The ML-estimated bulk modulus of DyGa3Co has a value of 100 GPa.

The ML-estimated bulk modulus of Na(SrP3)4 has a value of 38.9 GPa.

The ML-estimated bulk modulus of Nb3N has a value of 216 GPa.

The ML-estimated bulk modulus of ScWMn has a value of 124 GPa.

The ML-estimated bulk modulus of Zr2Al0.21Sn0.79C has a value of 138 GPa.

The ML-estimated bulk modulus of Ca2MnAsN6 has a value of 109 GPa.